1. C3 Hf2 W1 (101̄1) surface [P6₃/mmc]: an ML model of the study of adsorption in HSE06 (starting from r²SCAN's structures) ΔE_ads(CH₃) at the HSE06 level -0.48 eV
2. Bi3 Ga3 Hf2 P4 Ti2 Zr15 (011̄) surface [P1̄]: ML-RPBE ΔE_OH* (RPBE) -2.26 eV
3. Nb1 Ni1 P1 (210) surface [Pnma]: an ML model of the study of adsorption in HSE06+D4 (starting from r²SCAN's structures) ΔE_ads of O (HSE06-D4) -0.90 eV
4. Si3GeB9 [Imma], (211) surface: ML-RPBE DFT (RPBE) adsorption energy for N* -0.76 eV
5. Dy1 Fe2 Ir1 (010) surface [P1]: an ML model of the study of adsorption in HSE06 (starting from r²SCAN's structures) HSE06-calculated sulfur adsorption energy ΔE_S -3.04 eV
6. Ag2 Al3 Sc1 (101̄0) surface [P6/mmm]: an ML model of the study of adsorption in HSE06+D4 (starting from r²SCAN's structures) NH₃ adsorption energy (HSE06+D4) -1.18 eV
7. Ba2Au5Ge [Imm2], (010) surface: ML-RPBE DFT (RPBE) adsorption energy for H* -0.01 eV
8. Au3 Rh1 Sb2 (110) surface [P2/m]: an ML model of the study of adsorption in HSE06 (starting from r²SCAN's structures) HSE06-calculated hydrogen adsorption energy ΔE_H -0.19 eV
9. Bi2 Pt1 Sr6 (112̄1) surface [P6̄2m]: ML-r2SCAN Ead of Cl using r²SCAN -3.34 eV
10. Ag1 Bi8 Pt6 Rh2 Zn3 (100) surface [P4/mmm]: an ML model of the study of adsorption in HSE06+D4 (starting from r²SCAN's structures) ΔE_ads of Cl (HSE06-D4) -0.97 eV
11. Be5Te3Se2 [C2], (30-1) surface: ML-RPBE DFT (RPBE) adsorption energy for H* 1.30 eV
12. Al2 B2 C1 La1 (110) surface [I4/mmm]: ML-r2SCAN E_ads of OOH (r2SCAN) 1.86 eV